These calculated values have been blurred a little, so none is exact.

When a N_O-Y_Hf pair in baddeleyite-type HfO₂ is treated with approximate HSE06 hybrid DFT, the binding energy E_b (neutral defects, isolated defects minus complex) is about 1.67 eV.
The approximate r2SCAN+rVV10 data give the work of separation for F-43m CdSe(110) on Cc Cu2SnS3(010) as 0.58 J/m2.
Applied to a N_Se-Ta_W pair in 2H-WSe₂, approximate r2SCAN meta-GGA gives the binding energy E_b (N_Se (q = -1) + Ta_W (q = -1) ⇌ (N_Se-Ta_W) (q = -2), isolated defects minus complex) as about -0.42 eV.
Within approximate HSE06+SOC, the CBO (second layer − the first layer) for Hg₀.₂₅Cd₀.₆₈₇₅Mg₀.₀₆₂₅Se₀.₄₃₇₅Te₀.₅₆₂₅/Zn₀.₄₃₇₅Cd₀.₅₆₂₅S₀.₅₆₂₅Se₀.₀₆₂₅Te₀.₃₇₅ on a (001) GaSb substrate comes to about 0.46 eV.
In the case of a C_O-Sn_In pair in bixbyite In₂O₃ (Ia3̄, #206) (remark: C_O–Sn_In(+7) has rearranged away from the named sites; C_O–Sn_In(+7) may not be converged; C_O–Sn_In(+5) may not be converged), the (+5/+7) transition level above the valence band from approximate HSE06 hybrid DFT is about 0.60 eV.
In the case of an As_Si-As_Si pair in zinc-blende Si₀.₅Ge₀.₅ (F4̄3m, #216, ordered alloy structure) (remark: As_Si–As_Si can rearrange into a lower defect), the binding energy E_b (neutral defects, isolated defects minus complex) from approximate HSE06 hybrid DFT is about 0.0 eV.
The approximate r2SCAN+rVV10 with HSE06 band edges result for the CBO (top layer − the bottom layer) of the molybdenum disulfide/zirconium trisulfide vdW heterojunction is about -0.07 eV.
Q: What is the approximate r2SCAN+rVV10 W_ad (unrelaxed) for the antimonene monolayer/scandium(101̄0) interface (remark: the sheet didn't stay whole)? A: about 5.49 J/m2.
Within approximate r2SCAN with HSE06 band edges, the electron Schottky barrier for the zinc telluride (001)/Y₃Au₂ interface (remark: this method failed its lab check) comes to about 1.40 eV.
Our approximate HSE06 hybrid DFT estimate of the E_seg (relative to bulk AlN) for magnesium substituted for aluminum or gallium at the interface between AlN and the GaN(0001) substrate (areal density 2.85 × 10¹⁴ cm⁻²) is -0.22 eV.
Method: approximate r2SCAN+rVV10; property: W_ad (unrelaxed); structure: the MoSi₂N₄ monolayer/titanium(101̄1) interface; value: about 1.4 J/m2.
Here the CBO (top layer − the bottom layer) for the SrFI/hafnium triselenide vdW heterojunction is given by approximate r2SCAN+rVV10 with HSE06 band edges as 3.06 eV.
We consider the aluminum oxychloride/MoSi₂N₄ vdW heterojunction (remark: this method failed a lab check: barrier for holes), for which the approximate r2SCAN+rVV10 with HSE06 band edges VBO (bottom layer − the top layer) is about 3.29 eV.
The approximate r2SCAN meta-GGA maximum saddle-point energy of jumps in which the solute moves for diffusion of Ta-site Ag via Ta vacancies in rock-salt TaC (Fm3̄m, #225) (remark: The lowest form has the vacancy as far from the guest as the definition allows, so they may repel, and be kept together only by the definition) is 0.12 eV.
Approximate r2SCAN meta-GGA barrier to long-range migration in three dimensions for Zn migration by the interstitial mechanism in Ge (Fd-3m, diamond-cubic, charge 0) (remark: At the lowest form or the saddle a carrier is only weakly bound, and spreads over much of the supercell): 0.97 eV.
